Machine-learning estimates, not calculations

At the ML-r2SCAN+rVV10 level, F$\bar{4}$3m BeTe(110) on I$\bar{4}$2d CuGaSe$_2$(101) shows an interface separation energy of 0.35 J/m^2. According to ML-r2SCAN+rVV10, P4/mmm CuAu(001) on P2$_1$/m ZrS$_3$(001) (remark: this method failed a lab check: work of separation) has an interface separation energy of 1.55 J/m^2. At the ML-r2SCAN+rVV10 level, I4/mmm In(110) on Pnma SrCaGe(001) (remark: this method failed a lab check: work of separation) shows an interface separation energy of 1.19 J/m^2. At the ML-r2SCAN+rVV10 level, P6/mmm HfB$_2$(0001) on I4/mcm Mo$_5$Si$_3$(101) shows an interface separation energy of 4.93 J/m^2. According to ML-r2SCAN+rVV10, Mo(110) in contact with ZnTiO$_3$(0001) (ilmenite structure) (remark: this method failed a lab check: a work of adhesion's change between two substrates) has a work of interfacial separation per unit area of 1.6 J/m^2. According to ML-r2SCAN+rVV10, P4mm PbTiO$_3$(210) on F$\bar{4}$3m BeTe(110) has an interface separation energy of 0.86 J/m^2. At the ML-r2SCAN+rVV10 level, Immm CsO(010) on I4/mcm BaTe$_2$(100) shows an interface separation energy of 0.68 J/m^2. At the ML-r2SCAN+rVV10 level, Pbcm TlF(001) on R$\bar{3}$m MgCN$_2$(01$\bar{1}$2) shows an interface separation energy of 0.44 J/m^2. At the ML-r2SCAN+rVV10 level, I4/mmm NbPd$_3$(001) on Pnma Ir$_2$Si(010) shows an interface separation energy of 5.01 J/m^2. According to ML-r2SCAN+rVV10, Pbcn V$_2$C(110) on Pbcn Mo$_2$C(010) has an interface separation energy of 5.68 J/m^2. At the ML-r2SCAN+rVV10 level, I4/mmm TaNi2(001) on Pnma SrRuO3(010) shows an interface separation energy of 3.45 J/m^2. According to ML-r2SCAN+rVV10, I4$_1$/a SrZnF$_4$(001) on Pm$\bar{3}$m KZnF$_3$(100) has an interface separation energy of 0.73 J/m^2. According to ML-r2SCAN+rVV10, P6$_3$/mmc Tm(10$\bar{1}$0) on Pm$\bar{3}$m LaMg(110) has an interface separation energy of 1.83 J/m^2. At the ML-r2SCAN+rVV10 level, P6$_3$/mmc Pt$_2$B(0001) on R$\bar{3}$m B(10$\bar{1}$1) (remark: this method failed a lab check: work of separation) shows an interface separation energy of 3.73 J/m^2. According to ML-r2SCAN+rVV10, Fd$\bar{3}$m SrPd$_2$(110) on Fm$\bar{3}$m ErAs(100) has an interface separation energy of 1.86 J/m^2. According to ML-r2SCAN+rVV10, Imma MgB$_7$(010) on Pnma LaScO$_3$(100) has an interface separation energy of 1.99 J/m^2.